Estimates, from a fitted model

ML-estimated lattice constant c [Å]
Co3Te8 (R-3): 8.3
GaNd2ClO4 (P4/mmm): 9.0
Rb2KTmBr6 (P4/nbm): 11.9
Ca(MnSi)2 (I4/mmm): 10.0
NdSn2Pd (P4/nmm): 8.0
ZrGeSb (P4/nmm): 9.3
HoRbSn (P63mc): 9.7
Ti1.5Zr1.5Co5B2 (P4/mbm): 3.60